Rough figures, taken from calculations and perturbed at random

The (Si_Hf + Si_Hf) complex in monoclinic ZrHfO4 (No. 7) (ordered arrangement of the alloy atoms) was studied in approximate HSE06 (remark: the host may rearrange around Si_Hf–Si_Hf(+2)), where its ε(2+/+) − E_v equals 1.05 eV. Within approximate r²SCAN, migration of the Ge_Ga–Va_Ga pair in GaN (q=-2) is found to have a migration energy in the (0 0 1) plane of 2.56 eV. Within approximate HSE06, the (Mg_Si + Mg_Si) complex in α-quartz SiO2 (No. 154) (remark: Mg_Si–Mg_Si can rearrange into a lower defect; the host may rearrange around Mg_Si(0)) is found to have a binding energy E_b (positive if bound) for neutral defects of 4.42 eV. Within approximate HSE06, interstitial platinum (Pt_i) diffusion in 3C-SiC (q=0) is found to have an E_mig for 3D diffusion of 2.88 eV. The (N_O + Va_Ga) complex in monoclinic ZnGaInO4 (No. 10) (ordered arrangement of the alloy atoms) was studied in approximate HSE06 (remark: the host may rearrange around N_O–v_Ga(0)), where its ε(0/3−) − E_v equals 2.75 eV. The (Cl_O + Cl_O) complex in corundum (Al2O3) was studied in approximate HSE06 (remark: the host may rearrange around Cl_O(-1)), where its binding energy E_b (positive if bound) for Fermi energy at the conduction band edge equals 0.67 eV. The (Sb_Ge + Va_O) complex in tetragonal GeO2 was studied in approximate HSE06, where its binding energy E_b (positive if bound) for neutral defects equals 0.52 eV. Within approximate HSE06, the (Sc_Hf + Y_Hf) complex in monoclinic HfO2 (remark: the host may rearrange around Sc_Hf–Y_Hf(+1)) is found to have an ε(+/0) − E_v of 0.1 eV. Within approximate HSE06, the (S_O + Va_O) complex in β-Ga2O3 (No. 12) (remark: S_O–v_O(+6) may not be converged; the host may rearrange around S_O–v_O(+6); S_O(+4) may not be converged; the host may rearrange around S_O(+4)) is found to have a binding energy E_b (positive if bound) for S_O (q = +4) + Va_O (q = +2) ⇌ (S_O–Va_O) (q = +6) of -1.7 eV. The (N_O + Na_Zn) complex in ZnO was studied in approximate HSE06 (remark: N_O–Na_Zn(+4) may not be converged; the host may rearrange around N_O(+3); a level of Na_Zn may be missing), where its binding energy E_b (positive if bound) for N_O (q = +3) + Na_Zn (q = -1) + 2 h⁺ ⇌ (N_O–Na_Zn) (q = +4) equals 3.42 eV. Within approximate r²SCAN, Be migration by the vacancy mechanism in Sc2O3 (Ia-3) (bixbyite, on Sc's site, paired with a vacancy of Sc, charge -4) (remark: The guest and the vacancy have formal charges of one sign, so they may repel, and be kept together only by the definition) is found to have an E_mig for 3D diffusion of 2.1 eV. Pt on Si's site next to Zn on Si's site in diamond cubic Si (Fd-3m) was studied in approximate HSE06 (remark: at or just beyond a band edge in HSE06), where its E_c − ε(−/2−) equals 0.17 eV. The (F_i + F_i) complex in monoclinic ZrO2 was studied in approximate HSE06 (remark: the host may rearrange around F_i–F_i(0); the host may rearrange around F_i(0); F_i can rearrange into a lower defect), where its binding energy E_b (positive if bound) for neutral defects equals 1.71 eV. Within approximate HSE06, the (F_O + Va_Ti) complex in anatase TiO2 (remark: the host may rearrange around F_O–v_Ti(0); the host may rearrange around v_Ti(0)) is found to have a binding energy E_b (positive if bound) for neutral defects of 2.07 eV.